Surrogate-model predictions

crystal & symmetry & case & method & binding energy (positive if they attract) (S_O(+4) + Sc_Hf(-1) → S_O–Sc_Hf(+3)) [eV] \\
\hline
HfO2 & Pca21 & S on O's site next to Sc on Hf's site & surrogate hybrid DFT (HSE06) & 1.4 \\